Neural-network predictions

Q: What does ML-r2SCAN give for the (110) facet of orthorhombic YTaPt2Sn2 (Pmn2_1)?
A: The ionization potential is 3.86 eV.

Q: What does ML-r2SCAN+rVV10 give for the (0001) facet of trigonal Sc2HfO4F2 (P-3m1)?
A: The ionization potential is 7.68 eV.